| formula | space group | case | method | remark | result |
|---|---|---|---|---|---|
| junction between InP and In0.875Al0.125As0.5625Sb0.4375, strained to GaAs (001) | - | - | ML-HSE06 with spin–orbit coupling | this method failed a lab check | valence band lineup (first layer measured from the second layer) -1.12 eV |
| erbium borate (ErBO3) | R-3c | 300 K | ML-r2SCAN | - | lattice contribution to thermal conductivity in the isotopically pure limit 7.2 W/m·K |
| La2Sb on a Ge(111) substrate | - | - | ML-r2SCAN | - | energy per unit interface area -0.75 J m⁻² |
| In0.9375Al0.0625As0.9375Sb0.0625/MgS0.5Se0.5 on InP(001) | - | - | ML-HSE06 with spin–orbit coupling | this method failed a lab check | conduction band lineup (second layer measured from the first layer) 1.19 eV |